ScAcO3 (P-1) by ML-r2SCAN+U -> zero point energy 56.6 meV/atom
Al₂BeSnTe₄ (aluminum beryllium tin telluride) (P-1) by ML-r2SCAN+rVV10 -> zero point energy 33.0 meV/atom
RbTi₂(PO₄)₃ (R-3c) by ML-r2SCAN -> zero point energy 90 meV/atom
SrSmGa₃O₇ (strontium samarium gallium oxide) (P-42m) by ML-r2SCAN -> zero point energy 63.7 meV/atom
RbErO₂ (rubidium erbium oxide) (P2₁/c) by ML-r2SCAN -> zero point energy 45.0 meV/atom
Cd₂TbInSe₄ (cadmium terbium indium selenide) (P2/m) by ML-r2SCAN+rVV10 -> zero point energy 18.7 meV/atom
Mg₃SeO₆ (R3) by ML-r2SCAN -> zero point energy 80 meV/atom
Bi3SbO6 (R-3) by ML-r2SCAN -> zero point energy 46.3 meV/atom
Mn₂GaCr₃Se₈ (manganese gallium chromium selenide) (R-3m) by ML-r2SCAN -> zero point energy 31.4 meV/atom
Tl₆SeO₆ (R-3) by ML-r2SCAN -> zero point energy 38.3 meV/atom
SnTaV₂S₆ (tin tantalum vanadium sulfide) (P1) by ML-r2SCAN+U -> zero point energy 40.9 meV/atom
ordered Ag₃BiSb₆Se₁₀.₅S₁.₅ (P2₁) by ML-r2SCAN+rVV10 -> zero point energy 21.7 meV/atom
NaZr₂(VO₄)₃ (R-3c) by ML-r2SCAN -> zero point energy 70.8 meV/atom
CdZnV₂O₇ (cadmium zinc vanadium oxide) (P2₁/c) by ML-r2SCAN -> zero point energy 69.9 meV/atom
BiCuSe (Pbca) by ML-r2SCAN -> zero point energy 20.1 meV/atom
MgAsS₃ (C2/m) by ML-r2SCAN+rVV10 -> zero point energy 43.8 meV/atom
NiCoAlO₄ (nickel cobalt aluminum oxide) (Imma) by ML-r2SCAN+U -> zero point energy 83 meV/atom
Cd(BF₄)I (C2/m) by ML-r2SCAN+rVV10 -> zero point energy 67.1 meV/atom
Be₃Te₂S (P3m1) by ML-r2SCAN+rVV10 -> zero point energy 58.4 meV/atom
Ba2Ca2BiSbO (I4mm) by ML-r2SCAN+rVV10 -> zero point energy 25.3 meV/atom
Nd₂MnTiO₆ (neodymium manganese titanium oxide) (P2₁/c) by ML-r2SCAN -> zero point energy 58.8 meV/atom
SrNb₄O₆ (strontium niobium oxide) (P4/mmm) by ML-r2SCAN -> zero point energy 58.8 meV/atom
Sr₃Ga₂O₆ (strontium gallium oxide) (I4/mmm) by ML-r2SCAN -> zero point energy 54.2 meV/atom
intermetallic VNi₂ (Pnma) by ML-r2SCAN -> zero point energy 39.0 meV/atom
intermetallic Ni₄Os₃ (I4/mmm) by ML-r2SCAN -> zero point energy 33.4 meV/atom
Sr₂BaWO₆ (strontium barium tungsten oxide) (P2₁/c) by ML-r2SCAN -> zero point energy 53.8 meV/atom
K2CrCl6 (P-1) by ML-r2SCAN+U -> zero point energy 28.5 meV/atom
Na2HgGeTe2Se2 (Cc) by ML-r2SCAN+rVV10 -> zero point energy 22.2 meV/atom
Y3InRh4O12 (R3) by ML-r2SCAN -> zero point energy 65.8 meV/atom
ordered BaTe₀.₇₅S₀.₂₅ (Cmmm) by ML-r2SCAN+rVV10 -> zero point energy 16.7 meV/atom
In₃AgF₆ (indium silver fluoride) (R-3) by ML-r2SCAN+U -> zero point energy 33.2 meV/atom
YbLiTeO₆ (P-31c) by ML-r2SCAN -> zero point energy 70.2 meV/atom